Estimated by a model fitted to DFT

Q: What does ML-predicted r²SCAN+rVV10 give for C2/m TiO(20-1) on R-3m PtCoO2(01-12)?
A: The work of separation per unit area is 3.27 J/m².

Q: What does ML-predicted r²SCAN+rVV10 give for a film of SrGa₄(101) [I4/mmm] on GaAs(100) [F-43m] (remark: this method failed a lab check: work of separation)?
A: The work of separation per unit area is 1.45 J/m².

Task: estimate the ML-predicted r²SCAN+rVV10 result for a film of ZrGe(010) [Pnma] on PtSi(101) [Pnma].
Answer: work of separation per unit area 2.63 J/m²

Task: estimate the ML-predicted r²SCAN+rVV10 result for Fm-3m LaSe(100) on Im-3m Cr(100).
Answer: work of separation per unit area 1.24 J/m²

Q: What does ML-predicted r²SCAN+rVV10 give for a film of VH₂(111) [Fm-3m] on Ag₂SeO₄(001) [Fddd] (remark: this method failed a lab check: work of separation)?
A: The work of separation per unit area is 1.44 J/m².

Task: estimate the ML-predicted r²SCAN+rVV10 result for Cmcm Ta3N5(110) on C2/c BiO2(100).
Answer: work of separation per unit area 1.11 J/m²

Q: What does ML-predicted r²SCAN+rVV10 give for YSi(010) with an Ag(001) overlayer (remark: this method has passed no lab check, and failed one on pairs that react)?
A: The interface separation energy is 1.8 J/m².

Task: estimate the ML-predicted r²SCAN+rVV10 result for a film of SrRuO₃(100) [Pnma] on NiSi₂(110) [Fm-3m].
Answer: work of separation per unit area 2.44 J/m²

Task: estimate the ML-predicted r²SCAN+rVV10 result for LaInO₃(100) with a Cd(0001) overlayer (remark: this method failed a lab check: a work of adhesion's change between two substrates).
Answer: interface separation energy 0.75 J/m²

Q: What does ML-predicted r²SCAN+rVV10 give for Fm-3m Co2MnSi(110) on Pnma CaTiO3(010) (remark: this method failed a lab check: work of separation)?
A: The work of separation per unit area is 1.39 J/m².

Task: estimate the ML-predicted r²SCAN+rVV10 result for a film of TiSi(001) [Pnma] on CuSe₂(010) [Pnnm].
Answer: work of separation per unit area 1.87 J/m²

Q: What does ML-predicted r²SCAN+rVV10 give for a film of NbGe₂(10-10) [P6₂22] on Ta₂Se₃(10-1) [P2₁/m]?
A: The work of separation per unit area is 1.33 J/m².

Task: estimate the ML-predicted r²SCAN+rVV10 result for a film of V₃S(110) [I-42m] on LaAlO₃(10-14) [R-3c] (remark: this method failed a lab check: work of separation).
Answer: work of separation per unit area 1.79 J/m²

Task: estimate the ML-predicted r²SCAN+rVV10 result for a film of CuAu₃(110) [Pm-3m] on YNiBi(110) [F-43m] (remark: this method failed a lab check: work of separation).
Answer: work of separation per unit area 2.25 J/m²

Q: What does ML-predicted r²SCAN+rVV10 give for a film of Pd(111) [Fm-3m] on InGaAs₂(100) [P-4m2] [zincblende (110)] (remark: this method failed a lab check: work of separation)?
A: The work of separation per unit area is 2.36 J/m².

Task: estimate the ML-predicted r²SCAN+rVV10 result for a film of Sb₂Te(0001) [P-3m1] on AgGaTe₂(110) [I-42d] (remark: this method failed a lab check: work of separation).
Answer: work of separation per unit area 0.23 J/m²

Task: estimate the ML-predicted r²SCAN+rVV10 result for Fm-3m HfO2(110) on R-3c GaF3(01-12).
Answer: work of separation per unit area 0.98 J/m²

Task: estimate the ML-predicted r²SCAN+rVV10 result for P63/mmc CuS(0001) on I4/mcm Cr5B3(112).
Answer: work of separation per unit area 4.06 J/m²

Task: estimate the ML-predicted r²SCAN+rVV10 result for P4/mmm PdHg(110) on R-3m LiCoO2(10-14) (remark: this method failed a lab check: work of separation).
Answer: work of separation per unit area 0.93 J/m²

Q: What does ML-predicted r²SCAN+rVV10 give for corundum-type In₂O₃(11−20) with a W(110) overlayer (remark: this method failed a lab check: a work of adhesion's change between two substrates)?
A: The interface separation energy is 3.2 J/m².

Q: What does ML-predicted r²SCAN+rVV10 give for P-31m PbSb2O6(11-20) on Cmcm KCuO2(110)?
A: The work of separation per unit area is 0.41 J/m².

Task: estimate the ML-predicted r²SCAN+rVV10 result for Imm2 Cu2GeTe3(121) on P63/mmc Ti2AlC(0001).
Answer: work of separation per unit area 3.24 J/m²

Q: What does ML-predicted r²SCAN+rVV10 give for Pm-3m VTc(100) on Fm-3m CaF2(110) (remark: this method failed a lab check: work of separation)?
A: The work of separation per unit area is 1.12 J/m².

Q: What does ML-predicted r²SCAN+rVV10 give for a film of Ta(110) [Im-3m] on HfMo₂(110) [Fd-3m]?
A: The work of separation per unit area is 4.61 J/m².

Task: estimate the ML-predicted r²SCAN+rVV10 result for Pnma Ni2Si(101) on Pnma PdGe(101).
Answer: work of separation per unit area 3.36 J/m²

Q: What does ML-predicted r²SCAN+rVV10 give for a film of PdHg(111) [P4/mmm] on TbHg(100) [Pm-3m]?
A: The work of separation per unit area is 3.19 J/m².

Q: What does ML-predicted r²SCAN+rVV10 give for a film of CaAg(010) [Cmcm] on Y₂Si₂O₇(010) [C2/m] (remark: this method failed a lab check: work of separation)?
A: The work of separation per unit area is 1.08 J/m².

Q: What does ML-predicted r²SCAN+rVV10 give for P63/mmc CrSb(10-10) on Fm-3m CaSe(100) (remark: this method failed a lab check: work of separation)?
A: The work of separation per unit area is 0.32 J/m².

Q: What does ML-predicted r²SCAN+rVV10 give for a film of VN(100) [Fm-3m] on Nb₂C(100) [Pnma]?
A: The work of separation per unit area is 2.86 J/m².

Q: What does ML-predicted r²SCAN+rVV10 give for a film of NaHF₂(01-12) [R-3m] on SrCaSn(100) [Pnma]?
A: The work of separation per unit area is 0.68 J/m².

Task: estimate the ML-predicted r²SCAN+rVV10 result for a film of ScPt₃(111) [Pm-3m] on Zn₂PN₃(100) [Cmc2₁] (remark: this method failed a lab check: work of separation).
Answer: work of separation per unit area 1.9 J/m²

Task: estimate the ML-predicted r²SCAN+rVV10 result for Y₂Si₂O₇(110) with a CoAl(110) overlayer (remark: this method failed a lab check: a work of adhesion's change between two substrates).
Answer: interface separation energy 1.03 J/m²